A fitted model's guesses for materials that may not exist (not first-principles results).

Ba2CaGa2O6 (I4/mmm) | ML-r²SCAN | valence-band hole effective mass: 1.3 mₑ
Ag2U2O7 (No. 2), point defect O_i | ML-HSE (remark: further charges may be stable) | donor level (+/0) above E_v: 0.6 eV